ML-r2SCAN+rVV10 with HSE06 band edges predicts that P-4m2 AlInAs2(001) [zincblende (100)] on P-3m1 Pr2O2S(0001) (remark: 4f levels left out) has a valence offset (film less substrate) of 1.61 eV.
ML-r2SCAN+rVV10 with HSE06 band edges predicts that Pmn21 Te2SO7(010) on P4/ncc Sr3SiO5(101) has a valence offset (film less substrate) of -2.34 eV.
ML-r2SCAN+rVV10 with HSE06 band edges gives tetragonal Cu2ZnGeSe4(101) deposited on tetragonal CuGaS2(110) a valence offset (film less substrate) of 0.44 eV.
ML-r2SCAN+rVV10 with HSE06 band edges gives monoclinic MnPS3(001) deposited on α-SrBr2(001) a valence offset (film less substrate) of 0.14 eV.
ML-r2SCAN+rVV10 with HSE06 band edges predicts that cubic Mg2Sn(111) deposited on spinel ZnCr2O4(100) has a valence offset (film less substrate) of 2.44 eV.
ML-r2SCAN+rVV10 with HSE06 band edges predicts that P-1 Ca2V2O7(001) on I41/amd ZrSiO4(110) has a valence offset (film less substrate) of 0.24 eV.
ML-r2SCAN+rVV10 with HSE06 band edges gives Fm-3m MgS(100) on Pnma Sb2Se3(101) a valence offset (film less substrate) of -0.06 eV.
ML-r2SCAN+rVV10 with HSE06 band edges predicts that orthorhombic Bi2MoO6(110) deposited on cubic CoCr2O4(100) has a valence offset (film less substrate) of -0.90 eV.
ML-r2SCAN+rVV10 with HSE06 band edges gives tetragonal La2O2Te(101) deposited on rhombohedral CaGa2As2(20-25) a valence offset (film less substrate) of -1.81 eV.
ML-r2SCAN+rVV10 with HSE06 band edges gives tetragonal TlInSe2(110) deposited on cubic Ge(111) a valence offset (film less substrate) of -0.86 eV.
ML-r2SCAN+rVV10 with HSE06 band edges gives B1 MgO(100) deposited on cubic InSb(110) a valence offset (film less substrate) of -1.99 eV.
ML-r2SCAN+rVV10 with HSE06 band edges gives trigonal PtS2(0001) deposited on orthorhombic BiTaO4(010) a valence offset (film less substrate) of 0.16 eV.
ML-r2SCAN+rVV10 with HSE06 band edges gives orthorhombic K2S3(110) deposited on orthorhombic ThS2(001) a valence offset (film less substrate) of 0.01 eV.
ML-r2SCAN+rVV10 with HSE06 band edges predicts that Fm-3m LaN(100) on P42/mnm SnO2(100) has a valence offset (film less substrate) of 3.31 eV.
ML-r2SCAN+rVV10 with HSE06 band edges predicts that hexagonal GaN(10-10) deposited on monoclinic ScAl3N4(010) [wurtzite (11-20)] has a valence offset (film less substrate) of 0.59 eV.
ML-r2SCAN+rVV10 with HSE06 band edges predicts that rhombohedral Ba3Nb2O8(01-12) deposited on cubic BaSnO3(110) has a valence offset (film less substrate) of 0.09 eV.